According to ML-DFT (r2SCAN), a-Si$_{0.52}$Se$_{0.27}$Te$_{0.21}$ (remark: a learned potential made the glass) has a static dielectric constant of 9.9.